Surrogate-model predictions

cubic Laves phase PrPt2(100) on a cubic LaN(100) substrate | ML-r2SCAN+rVV10 (remark: this method failed a lab check: work of separation) | interfacial work of separation: 2.17 J m⁻²
tetragonal Ti5Si4(001) on a cubic CaO(100) substrate | ML-r2SCAN+rVV10 (remark: this method failed a lab check: work of separation) | interfacial work of separation: 1.41 J m⁻²
cubic TaIr3(110) on an orthorhombic La3TaO7(001) substrate | ML-r2SCAN+rVV10 (remark: this method failed a lab check: work of separation) | interfacial work of separation: 2.83 J m⁻²
trigonal CaSb2O6(10-12) on a β-NaN3(01-12) substrate | ML-r2SCAN+rVV10 | interfacial work of separation: 0.71 J m⁻²
Fm-3m Cs2SnCl6(110) on Fm-3m RbI(110) | ML-r2SCAN+rVV10 | interfacial work of separation: 0.27 J m⁻²
cubic SrTl(111) on an orthorhombic AuSn4(001) substrate | ML-r2SCAN+rVV10 | interfacial work of separation: 1.45 J m⁻²
PbFCl-type NdSF(001) on an orthorhombic Sb2Se3(100) substrate | ML-r2SCAN+rVV10 | interfacial work of separation: 0.33 J m⁻²
AlB2-type YSi2(10-11) on a CrB-type TaB(010) substrate | ML-r2SCAN+rVV10 | interfacial work of separation: 3.67 J m⁻²
cubic ZrB12(110) on a cubic GaSb(110) substrate | ML-r2SCAN+rVV10 (remark: this method failed a lab check: work of separation) | interfacial work of separation: 1.76 J m⁻²
Fm-3m MgO(100) on P-4m2 InGaP2(100) [zincblende (110)] | ML-r2SCAN+rVV10 | interfacial work of separation: 0.39 J m⁻²
rhombohedral Y2C(10-14) on an orthorhombic YSi(001) substrate | ML-r2SCAN+rVV10 | interfacial work of separation: 1.49 J m⁻²
cubic AgBr(111) on an orthorhombic CaSO4(100) substrate | ML-r2SCAN+rVV10 | interfacial work of separation: 0.29 J m⁻²
orthorhombic Fe3Al2Si4(010) on an orthorhombic P2O5(100) substrate | ML-r2SCAN+rVV10 (remark: this method failed a lab check: work of separation) | interfacial work of separation: 0.85 J m⁻²
trigonal Ta2C(01-11) on an orthorhombic Cu2GeTe3(101) substrate | ML-r2SCAN+rVV10 | interfacial work of separation: 2.16 J m⁻²
AuCu3-type TmIn3(100) on an orthorhombic BaSi2O5(100) substrate | ML-r2SCAN+rVV10 (remark: this method failed a lab check: work of separation) | interfacial work of separation: 0.71 J m⁻²
P4/mbm Hf3Ge2(111) on Fm-3m Rh(110) | ML-r2SCAN+rVV10 | interfacial work of separation: 5.44 J m⁻²